Output of a DFT surrogate for materials that may not exist (not first-principles results)

We ran ML-r2SCAN on a neutral O-site vacancy in EuYO4 (C2/c) (in the oxygen-rich limit) and found that its E_form is 0.53 eV.
When a neutral Au-site vacancy in AuSi2P3 (Imm2) (in the gold-rich limit) is calculated with ML-r2SCAN, the E_form is 0.47 eV.
When a neutral S vacancy in W6Nb3Te2S3 (P21/m) (S-rich) is calculated with ML-r2SCAN, the E_form is 2.79 eV.
We ran ML-r²SCAN+rVV10 on a neutral Te-site vacancy in ordered Ba0.5Ca1.5BeTe3 (Pnma) (in the tellurium-rich limit) and found that its E_form is 3.72 eV.
When a neutral K vacancy in KCuF3 (P-1) (K-rich) is calculated with ML-r2SCAN, the E_form is 4.99 eV.
We ran ML-r²SCAN+U on a neutral O vacancy in CoCrSbO6 (P42nm) (O-rich) and found that its E_form is 2.71 eV.
When a neutral O-site vacancy in Ni4CdPb3O14 (Pmna) (in the oxygen-rich limit) is calculated with ML-r2SCAN, the E_form is 0.47 eV.
When a neutral Cd-site vacancy in ordered CdSe0.2S0.8 (R3m) (in the cadmium-rich limit) is calculated with ML-r2SCAN, the E_form is 3.52 eV.
When a neutral S-site vacancy in silver sulphate (Fddd) (in the sulfur-rich limit) is calculated with ML-r2SCAN, the E_form is 8.77 eV.
We ran ML-r²SCAN+rVV10 on a neutral Cl-site vacancy in C6H8ClN3O5 (P-1) (in the chlorine-rich limit) and found that its E_form is 3.86 eV.
When a neutral O vacancy in W4Se3S3O2 (Pm) (O-rich) is calculated with ML-r²SCAN+rVV10, the E_form is 4.46 eV.
We ran ML-r2SCAN on a neutral N-site vacancy in Si8BC6N (P21/m) (in the nitrogen-rich limit) and found that its E_form is 4.67 eV.